However they are worded, all statements below give machine-learned estimates of the named method's results, not calculations or measurements. Some random noise has been added.

ML-HSE06 trapping energy (energy released when the neutral cluster binds one more neutral interstitial) for the complex formed when an extra Pt atom between lattice sites joins a cluster of three Zn substituted next to a vacancy in silicon: 2.7 eV.
ML-HSE06 | the dopant-decorated vacancy BV in silicon with interstitial Ti attached | sequential binding energy (energy with which the preformed neutral cluster holds one further neutral interstitial) | 3.81 eV
For reference, the ML-r2SCAN segregation energy (final minus initial energy as the dopant leaves the semiconductor interior for the best interface site) for the ZrC/Si(111) interface with the As-on-Si substitution (remark: an idealized interface) is about -1.2 eV.
If you need the segregation energy (minimum dopant energy over interface sites minus its energy within the semiconductor) for interstitial F at the interface between SrSi and Si(110) (remark: an idealized interface), ML-r2SCAN gives -2.9 eV.
We consider the complex formed when interstitial B joins a vacancy with one B on neighbouring lattice sites in Ge (Fd-3m) (remark: all defects neutral), for which the ML-HSE06 interstitial-to-cluster binding energy is 5.70 eV.
When a single Fe atom replacing Si directly beside S at an interstitial site in SiGe, ordered as zinc blende (the real alloy is random) is treated with ML-HSE06, the pairing energy (isolated neutral defects minus neutral pair, positive if bound) is 0.76 eV.
The relaxed work of separation (cost per unit area of detaching the film, with the impurity on the more favourable face) obtained with ML-r2SCAN+rVV10 for HfGeO4(112) (scheelite structure) covered first with 9.3e14 atoms/cm² of Mn and then with Pb(111) (remark: this method failed a lab check: a work of adhesion's change between two substrates) is 1.4 J/m².
In this work, the interfacial segregation energy (energy at the preferred interface site, taking the semiconductor interior as zero) for an extra Hf atom between lattice sites where GdSi2 meets Si(110) (remark: an idealized interface) at the ML-r2SCAN level is about -2.2 eV.
Within ML-HSE06, the pair dissociation energy (energy needed to split the neutral pair into isolated neutral defects) for As on the O sublattice adjacent to Re at a site normally held by Sc in bixbyite Sc2O3 comes to about 1.6 eV.
The bulk-to-interface segregation energy that ML-r2SCAN assigns to substitutional Se at the interface between Cd and Si(111) (remark: an idealized interface) is -2.3 eV.
For the Eu/Si(001) heterointerface hosting Sb at a site normally held by Si (remark: an idealized interface), the ML-r2SCAN interface segregation energy (referenced to the dopant inside the semiconductor, negative if the best interface site attracts it) is -3.79 eV.
ML-HSE06 | the 1NN complex of La occupying one Zr site with interstitial N in zircon, ZrSiO4 (remark: all defects neutral) | pairwise binding energy | about 1.1 eV
The ML-HSE06 functional places the complex binding energy (sum of the two neutral formation energies minus that of the neutral pair) for a pair of adjacent defects in Ge (Fd-3m) comprising the Li interstitial and substitutional Ag on the Ge site at 1.6 eV.
For RuAl(110) on α-MoB-type MoB(112) with Cr at 2.6 atoms per nm² between them (remark: this method has passed no lab check, and failed one on pairs that react), the ML-r2SCAN+rVV10 relaxed separation work is 4.04 J/m².
